Estimated by a model fitted to DFT

Task: estimate the ML-HSE06 result for a defect pair of Be replacing W and P replacing Se in 2H-tungsten diselenide in #194 (remark: shallow levels aren't counted).
Answer: charge-state transition level (-2/-1) referenced to the VBM 0.98 eV

Task: estimate the surrogate HSE06 result for a defect pair of Zr replacing Ti and interstitial Mn in tetragonal strontium titanate in #140 (remark: shallow levels aren't counted).
Answer: charge-state transition level (0/+1) referenced to the VBM 2.72 eV

Task: estimate the estimated HSE06 result for a defect pair of a Ga vacancy defect and interstitial Ni in wurtzite gallium nitride in #186.
Answer: complex binding energy for Vac_Ga′ + Ni_i^{•} → (Vac_Ga–Ni_i)^{×} (energy released on pairing) 3.5 eV

Task: estimate the surrogate HSE06 result for a defect pair of Ta replacing Hf and interstitial K in ordered Hf0.5Zr0.5O2 in #7 (alloy with ordered site occupancy).
Answer: complex binding energy for Ta_Hf′′′ + K_i^{×} → (Ta_Hf–K_i)′′′ (energy released on pairing) 1.08 eV

Task: estimate the surrogate HSE06 result for a defect pair of P replacing Al and Si replacing O in θ-alumina.
Answer: complex binding energy for neutral defects (energy released on pairing) 3.97 eV

Task: estimate the ML-predicted HSE06 result for a defect pair of Ge replacing Mo and interstitial N in molybdenite (molybdenum disulfide) in #194.
Answer: complex binding energy for neutral defects (energy released on pairing) 1.38 eV

Task: estimate the surrogate HSE06 result for a defect pair of In replacing C and interstitial H in 4H-silicon carbide in #186.
Answer: complex binding energy for neutral defects (energy released on pairing) 2.48 eV

Task: estimate the ML-predicted HSE06 result for a defect pair of Ge replacing Al and W replacing Al in wurtzite aluminum nitride in #186.
Answer: complex binding energy for Ge_Al^{•} + W_Al^{•} → (Ge_Al–W_Al)^{••} (energy released on pairing) -0.45 eV

Q: What does surrogate HSE06 give for a defect pair of Al replacing Ti and S replacing O in anatase titanium dioxide in #141?
A: The complex binding energy for Al_Ti′ + S_O^{••} → (Al_Ti–S_O)^{•} (energy released on pairing) is 0.81 eV.

Task: estimate the ML-HSE06 result for a defect pair of a substitutional Mg dopant and a substitutional Sb dopant in diamond-cubic germanium.
Answer: complex binding energy for neutral defects (energy released on pairing) 1.56 eV

Q: What does ML-predicted HSE06 give for N on C's site next to interstitial Cu in C in Fd-3m?
A: The complex binding energy for N_C′ + Cu_i^{×} → (N_C–Cu_i)′ (energy released on pairing) is 2.59 eV.

Q: What does estimated HSE06 give for La on Hf's site next to interstitial Mn in HfO2 in Pca21?
A: The complex binding energy for Fermi level at the host's own trapped hole's level (energy released on pairing) is 0.45 eV.